Estimates from a network trained on simulations for materials that may not exist (not first-principles results):

When Na(110) on KCl(001) (rock salt type) is calculated with ML-r2SCAN+rVV10 (remark: this method failed a lab check), the work of separation is 0.19 J/m². When Sn(100) on MoC(10−10) (tungsten carbide structure) is calculated with ML-r2SCAN+rVV10 (remark: this method failed a lab check), the work of separation is 2.02 J/m². We ran ML-r2SCAN+rVV10 on Mo(110) on TiSi(110) (FeB type) (remark: this method failed a lab check) and found that its work of separation is 3.95 J/m². When CuPd(110) on CoSi(001) (FeSi structure) is calculated with ML-r2SCAN+rVV10 (remark: this method failed a lab check), the work of separation is 3.55 J/m². We ran ML-r2SCAN+rVV10 on Pt(111) on Al-terminated AlB2(10−14) (aluminium diboride type) (remark: this method failed a lab check) and found that its work of separation is 4.10 J/m². When Cd(0001) on MgF2(101) (rutile structure) is calculated with ML-r2SCAN+rVV10 (remark: this method failed a lab check), the work of separation is 0.35 J/m². When V(110) on WSi2(101) (molybdenum disilicide type) is calculated with ML-r2SCAN+rVV10 (remark: this method failed a lab check), the work of separation is 4.71 J/m². We ran ML-r2SCAN+rVV10 on CuPd(110) on Zr-ended CaZrO3(010) (orthorhombic perovskite structure) (remark: this method failed a lab check) and found that its work of separation is 1.42 J/m².